These calculated values have been blurred a little, so none is exact.

Our approximate r2SCAN meta-GGA estimate of the transition level ε(+3/+2) measured from the VBM for W replacing In (W_In) in ZnGaInO4 (#10, an ordered alloy) (remark: W_In(+3) may not be converged) is about 1.4 eV.
Going by approximate HSE06 hybrid DFT, the transition level ε(+1/0) measured from the VBM for the Ge–Fe complex (Ge_Ga–Fe_Ga) in beta-Ga2O3 (#12) should be about 3.28 eV.
Turning to W on Hf's site in HfZrO4 (Pc, an ordered alloy) (remark: some electrons of W_Hf(-3) may be the host's own; some electrons of W_Hf(-4) may be the host's own), the approximate PBE0 transition level ε(-3/-4) measured from the VBM amounts to 6.11 eV.
Result for Zn on Al's site next to a vacancy of Al in alpha-Al2O3 (R-3c) (remark: Zn_Al–v_Al can rearrange into a lower defect), approximate PBE0 level, transition level ε(-1/-2) measured from the VBM: 2.0 eV.
In the case of the vacancy–Hf complex (V_N–Hf_Si) in beta-Si3N4, the transition level ε(+3/+1) measured from the VBM from approximate PBE0 is 0.81 eV.
The entry for C on Ga's site next to Ge on Ga's site in wurtzite GaN (P63mc) records the approximate HSE06 hybrid DFT transition level ε(+2/+1) measured from the VBM as about 2.31 eV.
For the Ta–Si complex (Ta_Hf–Si_Hf) in ordered Hf0.5Zr0.5O2 (#7, an ordered alloy), the approximate HSE06 hybrid DFT transition level ε(+2/+1) measured from the VBM is 0.37 eV.
Result for the vacancy–Sc complex (V_O–Sc_Zr) in monoclinic ZrO2 (#14), approximate r2SCAN meta-GGA level, transition level ε(0/-1) measured from the VBM: 3.68 eV.
The transition level ε(+1/-1) measured from the VBM obtained with approximate HSE06 hybrid DFT for the O–H complex (O_i–H_i) in Ge-I (remark: at or just beyond a band edge in HSE06) is about 1.07 eV.
Density functional theory with approximate PBE0 puts the transition level ε(0/-4) measured from the VBM for the P–F complex (P_Si–F_O) in zircon-type HfSiO4 at about 7.02 eV.
Note on the Na–B complex (Na_i–B_Si) in low quartz (SiO2) (remark: the host may rearrange around B_Si–Na_i(-2); some electrons of B_Si–Na_i(-2) may be the host's own): transition level ε(0/-2) measured from the VBM with approximate HSE06 hybrid DFT is 7.45 eV.
